| compound | symmetry | system | theory | ΔEf [eV] |
|---|---|---|---|---|
| In5Zr2 | P4/mbm | neutral indium vacancy (V(In)), In-rich | ML-r2SCAN | 1.46 |